Estimates from a network trained on simulations

ML-r2SCAN+rVV10 predicts that bilayer Cd(OH)₂ (remark: this method failed a lab check) has a work of separation of 0.549 J/m². ML-r2SCAN+U gives trigonal ZrMnTeO₆ (P312) a bulk modulus of 161 GPa. ML-HSE06 gives an interstitial hydrogen atom (Hᵢ) in orthorhombic SrMgGe (Pnma) (remark: further charges may be stable) a transition level above valence band (0/-1) of 0.09 eV. ML-r2SCAN gives rhombohedral Th₃Ge₃Te (R3c) a bulk modulus of 87 GPa. ML-HSE06 + SOC predicts that In0.8125Ga0.1875As/In0.375Al0.625As on InP0.9375Sb0.0625(110) (remark: this method failed a lab check) has a hole barrier from the first layer into the second of 0.33 eV. ML-HSE06 with spin-orbit coupling where it matters, averaged at 300 K, over all directions predicts that Sr4BiSbO (I4mm) (carriers: both) has a mean hole mass in HSE06 of 0.36 mₑ. ML-r2SCAN gives the tetragonal Tm₂Cd₅O₈(001) surface (I4/mmm) a surface energy of 0.74 J/m2. ML-HSE06 predicts that the (10-1) surface of ZrTiO4 (P2/c) (from the bulk band edges) has an ionization energy of 7.98 eV. ML-r2SCAN gives cubic MnCo₂Pt (Fm3̄m) a formation energy of -0.23 eV/atom. ML-r2SCAN gives the trigonal In₂Se₂S(0001) surface (P31m) an ionization energy of 6.59 eV. ML-r2SCAN+rVV10 gives a neutral mercury vacancy (V_Hg) in orthorhombic Hg₄Se₃S (Pmn2₁) (Hg-rich growth conditions) a formation energy of 1.62 eV. ML-r2SCAN gives cubic Mg₆SiO₈ (Fm3̄m) an electronic permittivity by r2SCAN of 2.85.